ML estimates for real and hypothetical materials (not simulated directly).

La5Cu2 (C2/c), (11-1) surface by ML-DFT-r2SCAN → work function 2.81 eV
a-Mg30.4Ta11.2O58.4 by ML-r2SCAN+rVV10 (remark: a learned potential made the glass) → Young's modulus 122 GPa
amorphous Y61Zr24La15 oxide by ML-r2SCAN+rVV10 (remark: a learned potential made the glass) → density 5.38 g/cm³
scandium titanium iridium oxide Sc17TiIr6O36 (P1, No. 1) by ML-DFT-r2SCAN → estimated band gap 1.02 eV
CoAs2 (P21/c), Si on As's site by ML-r2SCAN with HSE06 band edges (remark: further charges may be stable) → transition level above valence band (+1/0) 0.09 eV
amorphous arsenic-selenium-sulfur (29 at.% As, 10 at.% Se and 61 at.% S) by ML-r2SCAN+D3 (remark: a learned potential made the glass) → formation energy -0.01 eV/atom
silver indium gallium oxide Ag2InGaO4 (P-3m1, No. 164), indium-site tin (Sn_In) by ML-DD-RSH-CAM (remark: further charges may be stable) → transition level above valence band (+1/0) 2.40 eV
a-Ta20.2Al9.9P3O54.8N12 by ML-r2SCAN with HSE06's shift (remark: a learned potential made the glass; this method failed a lab check) → estimated Tauc gap 3.95 eV
amorphous As51Mg49 oxynitride with 38% N by ML-DFT-HSE06 (remark: a learned potential made the glass) → estimated gap with tail states 3.47 eV
cubic HfO2(110)/MgLa2O4(100) (Fd-3m) interface, coincidence cell 2 by ML-r2SCAN+rVV10 with HSE06 band edges → valence offset (film less substrate) -0.08 eV
cesium lead fluoride Cs3PbF6 (P21/c, No. 14) by ML-DFT-r2SCAN → energy of formation -2.69 eV per atom
Ir(110) contact to ZrS2 monolayer by ML-r2SCAN+rVV10 → unrelaxed work of separation 2.36 J/m²
In0.3125Al0.5625Ga0.125N/Al0.5Ga0.5N on GaN(0001) by ML-HSE06 + SOC (remark: this method failed a lab check) → hole barrier from the first layer into the second 0.37 eV
intermetallic Pd2CuAg2Ga (Pmc21, No. 26) by ML-DFT-r2SCAN → shear modulus 36.8 GPa
amorphous In60Sc23Ga17 oxide by ML-DFT-r2SCAN (remark: a learned potential made the glass) → static dielectric constant 16.2
Dy on top of ZnO(0001) by ML-DFT-r2SCAN → interface energy -7.10 J/m²
Pnma Sr2Si(001) on Pmc21 AlInN2(010) [wurtzite (10-10)] by ML-r2SCAN+rVV10 (remark: this method failed a lab check) → work of separation 1.82 J/m²
ordered Hg0.5Cd0.5Se (Amm2, No. 38) by ML-r2SCAN and r2SCAN+rVV10 → static permittivity 15.3
barium telluride (BaTe) (Cmcm, No. 63), hydrogen in an interstitial position (H_i) by an ML model of the study of a defect (r2SCAN, against HSE06's band edges) (remark: further charges may be stable) → defect's formation energy in mid-gap, under the growth that favours it 1.77 eV
intermetallic VCrIrAl (F-43m, No. 216), iridium diffusion via vacancies, path: the easiest by ML-r2SCAN on a learned potential's paths → migration barrier 3.07 eV
Na2HgGeS4 (I-4, No. 82) by ML-DFT-r2SCAN → shear modulus 8.7 GPa
scandium indium phosphide ScInP2 (P63mc, No. 186), (0001) slab by ML-r2SCAN+rVV10 → ionization potential 5.11 eV
(11-3)-oriented intermetallic SrCo2Pd3 surface (C2/m, No. 12) by an ML model of the study of adsorption in HSE06+D4 (starting from r2SCAN's structures) → adsorption energy of Cl by HSE06+D4 -2.11 eV
a-SiO2/(Al,Sm)Ox/a-HfO2 (Al:Sm = 75:25 in the interlayer) by ML-DFT-r2SCAN (remark: a learned potential made the glass; this method failed a lab check; the HfO2 is largely crystalline) → threshold shift -0.081 V